Estimates for ideal, clean interfaces

Crystal, Functional, Work of separation [J/m²]
LaGa2(10-12)/Au(100), ML-predicted r²SCAN+rVV10, 2.66